ML-DFT-HSE06 predicts that AlPbO2 (P6_3/mmc, hexagonal) has a predicted band gap of 0.00 eV.

ML-DFT-HSE06 gives Al8FeCu7O16 (P-6m2, hexagonal) a predicted band gap of 1.74 eV.

ML-GW (G0W0@r²SCAN) predicts that lithium iodate (R3c, rhombohedral) has a predicted band gap of 5.79 eV.

ML-DFT-HSE06 gives CaLa2Al2O7 (I4/mmm) a predicted band gap of 4.40 eV.

ML-DFT-HSE06 predicts that Pt2SnCa3O9 (P-3m1, trigonal) has a predicted band gap of 2.28 eV.

ML-HSE06+D3 predicts that GaSbO2S (Pnma, orthorhombic) has a predicted band gap of 2.71 eV.

ML-HSEsol gives Al4MgS7 (C2, monoclinic) a predicted band gap of 3.95 eV.

ML-DFT-HSE06 predicts that ScFeAg2Se4 (P2/m, monoclinic) has a predicted band gap of 0.50 eV.

ML-DFT-HSE06 predicts that CeLa3O4Cl4 (Pmm2, orthorhombic) has a predicted band gap of 3.53 eV.

ML-DFT-HSE06 predicts that Fe5Sc3Y2F25 (Immm, orthorhombic) has a predicted band gap of 3.69 eV.

ML-G0W0 with spin-orbit coupling predicts that TaSN (Pmn2_1, orthorhombic) has a predicted band gap of 1.44 eV.

ML-DFT-HSE06 predicts that Nb2TaO7F (Cmmm, orthorhombic) has a predicted band gap of 3.11 eV.

ML-DFT-HSE06 predicts that Pr5Zr3O13 (P63/m) (remark: 4f levels left out) has a predicted band gap of 0.14 eV.

ML-DFT-HSE06 predicts that BaGeCl4 (P4/nmm, tetragonal) has a predicted band gap of 3.80 eV.

ML-DFT-HSE06 predicts that CaBaGeO4 (Pnma, orthorhombic) has a predicted band gap of 5.52 eV.

ML-DFT-HSE06 predicts that Pt2AsO6 (P42/mnm) has a predicted band gap of 0.00 eV.